Crystal & Theory & Remark & Barrier height for electrons going from the semiconductor to the insulator [eV] \\
\hline
amorphous Mg0.7Sc0.3O0.95N0.24/1L WS2 heterojunction & ML-r²SCAN with hybrid band edges & a learned potential made the glass; this method failed a lab check & 2.48 \\
amorphous In0.9Ta0.1O1.6/4H-SiC heterojunction & ML-r²SCAN with hybrid band edges & a learned potential made the glass; this method failed a lab check & -1.85 \\
amorphous Si0.6Dy0.4O1.54Sr0.17/GaN heterojunction & ML-r²SCAN with hybrid band edges & a learned potential made the glass; this method failed a lab check; 4f levels left out & 2.68 \\
amorphous N0.7Zr0.3O2.35 on Si & ML-r²SCAN with hybrid band edges & a learned potential made the glass; this method failed a lab check & 1.47 \\